Estimates for ideal, clean interfaces

ML-estimated r2SCAN+rVV10 predicts that a film of hexagonal silicon nitride (101̄0) on KPrS₂(0001) has a work of separation of 0.99 J/m². ML-estimated r2SCAN+rVV10 gives a film of titanium disilicide (111) [Fddd] on CuAu(001) a work of separation of 3.09 J/m². ML-estimated r2SCAN+rVV10 gives a film of Co₂FeSi(100) on Co₂FeAl(100) a work of separation of 6.37 J/m². ML-estimated r2SCAN+rVV10 gives P6/mmm AlB2(0001) on I-42d AgInTe2(110) (remark: this method failed a lab check: work of separation) a work of separation of 0.81 J/m². ML-estimated r2SCAN+rVV10 gives CoAl(110) on C-ended Ti3AlC(001) (antiperovskite structure) (remark: this method has passed no lab check, and failed one on pairs that react) a work of separation of 3.43 J/m². ML-estimated r2SCAN+rVV10 predicts that Fd-3m HfW2(110) on Fm-3m Ir2P(110) has a work of separation of 5.72 J/m². ML-estimated r2SCAN+rVV10 predicts that a film of Mo₃Ge(100) on c-BN(100) (remark: this method failed a lab check: work of separation) has a work of separation of 3.61 J/m². ML-estimated r2SCAN+rVV10 gives P4/mmm TiAlN2(001) [rock salt (100)] on Pnnm OsP2(101) (remark: this method failed a lab check: work of separation) a work of separation of 2.61 J/m². ML-estimated r2SCAN+rVV10 predicts that a film of niobium(110) on Mo₅Ge₃(110) has a work of separation of 4.23 J/m². ML-estimated r2SCAN+rVV10 predicts that a film of zirconium dihydride (101) on Y₃Ge₅(001) has a work of separation of 2.04 J/m². ML-estimated r2SCAN+rVV10 gives a film of Gd₂BiO₂(103) on dizirconium silicide (101) a work of separation of 2.16 J/m². ML-estimated r2SCAN+rVV10 gives a film of BaMoO₃(100) on rhodium(100) a work of separation of 2.75 J/m². ML-estimated r2SCAN+rVV10 gives P6/mmm ZrB2(10-11) on C2/m CuAl(11-2) a work of separation of 3.1 J/m². ML-estimated r2SCAN+rVV10 gives a film of strontium molybdate (001) on AlInN₂(010) [wurtzite (10-10)] a work of separation of 0.91 J/m². ML-estimated r2SCAN+rVV10 predicts that Pmmn RuB2(110) on Pnma PtSi(101) has a work of separation of 2.92 J/m². ML-estimated r2SCAN+rVV10 gives Im-3m Na(111) on P-3m1 CaO2H2(0001) (remark: this method failed a lab check: work of separation) a work of separation of 0.45 J/m². ML-estimated r2SCAN+rVV10 gives a film of palladium silicide (101̄0) on NaRhO₂(0001) (remark: this method failed a lab check: work of separation) a work of separation of 1.05 J/m². ML-estimated r2SCAN+rVV10 gives I4/mmm In(001) on Pm-3m MgAu(110) a work of separation of 1.4 J/m². ML-estimated r2SCAN+rVV10 gives a film of terbium monotelluride (100) on Ta₃B₂(110) a work of separation of 2.22 J/m². ML-estimated r2SCAN+rVV10 predicts that a film of V₂B₃(010) on Pm(0001) has a work of separation of 3.24 J/m². ML-estimated r2SCAN+rVV10 gives Pm-3m YPt3(100) on F-43m InSb(100) (remark: this method failed a lab check: work of separation) a work of separation of 2.64 J/m². ML-estimated r2SCAN+rVV10 predicts that Fe(110) on Mo-ended Mo3Si(110) (A15 structure) (remark: this method has passed no lab check, and failed one on pairs that react) has a work of separation of 5.32 J/m². ML-estimated r2SCAN+rVV10 predicts that a film of CoPt(001) on strontium manganite (111) (remark: this method failed a lab check: work of separation) has a work of separation of 2.62 J/m². ML-estimated r2SCAN+rVV10 gives a film of LiGa(111) on V₆Si₅(011) a work of separation of 1.72 J/m².